Estimated by a model fitted to DFT

ML-r2SCAN+rVV10 predicts that a Pnma Co$_2$Si(100)/Pnma Rb$_2$ZnCl$_4$(001) stack (remark: this method failed a lab check: work of separation) has a work of separation of 0.67 J/m².
ML-r2SCAN+rVV10 predicts that I4/mmm La2BiO2(103) on F-43m TbNiSb(110) (remark: this method failed a lab check: work of separation) has a work of separation of 1.37 J/m².
ML-r2SCAN+rVV10 gives a P$\bar{3}$m1 SiTe$_2$(10$\bar{1}$0)/I$\bar{4}$2d CuAlSe$_2$(101) stack (remark: this method failed a lab check: work of separation) a work of separation of 0.38 J/m².
ML-r2SCAN+rVV10 gives R-3m Y2C(0001) on Pmn21 Cu2MgSiS4(010) (remark: this method failed a lab check: work of separation) a work of separation of 1.61 J/m².
ML-r2SCAN+rVV10 gives a Pm$\bar{3}$m K$_3$OI(100)/R$\bar{3}$m RbSmO$_2$(10$\bar{1}$4) stack a work of separation of 0.86 J/m².
ML-r2SCAN+rVV10 gives a P6$_3$/mmc Sc$_2$O$_2$S(0001)/Pm$\bar{3}$m Mg$_3$NF$_3$(100) stack a work of separation of 0.91 J/m².
ML-r2SCAN+rVV10 predicts that the SiO$_2$(110) (rutile structure)/Mg(0001) interface (remark: this method failed a lab check: a work of adhesion's change between two substrates) has a work of separation of 1 J/m².
ML-r2SCAN+rVV10 predicts that a C2/m TiO(001)/Pnnm Bi$_2$O$_2$S(021) stack (remark: this method failed a lab check: work of separation) has a work of separation of 1.82 J/m².
ML-r2SCAN+rVV10 predicts that the BeO(11$\bar{2}$0) (wurtzite structure)/Pb(111) interface (remark: this method failed a lab check: a work of adhesion's change between two substrates) has a work of separation of 0.37 J/m².
ML-r2SCAN+rVV10 gives a Fd$\bar{3}$m Ge(110)/P$\bar{4}$m2 AlInAs$_2$(100) [zincblende (110)] stack a work of separation of 1.98 J/m².
ML-r2SCAN+rVV10 gives a Fd$\bar{3}$m LaPt$_2$(111)/P6$_3$/mmc Nb$_2$GaC(0001) stack a work of separation of 3.62 J/m².
ML-r2SCAN+rVV10 gives a Fm$\bar{3}$m NbC(100)/P6$_3$/mmc Ta$_4$AlC$_3$(0001) stack a work of separation of 3.89 J/m².
ML-r2SCAN+rVV10 predicts that a Pm$\bar{3}$m NiAl(110)/I23 Bi$_{12}$GeO$_{20}$(110) stack (remark: this method failed a lab check: work of separation) has a work of separation of 1.37 J/m².
ML-r2SCAN+rVV10 predicts that a Fm$\bar{3}$m Co$_2$MnSi(110)/P6/mmm ScB$_2$(10$\bar{1}$1) stack has a work of separation of 3.39 J/m².
ML-r2SCAN+rVV10 predicts that an Im$\bar{3}$m Li(110)/P3$_1$21 GeO$_2$(10$\bar{1}$1) stack (remark: this method failed a lab check: work of separation) has a work of separation of 3.3 J/m².
ML-r2SCAN+rVV10 predicts that a P6$_3$/mcm Ta$_5$N$_6$(0001)/Pm$\bar{3}$m LaPd$_3$(111) stack has a work of separation of 2.62 J/m².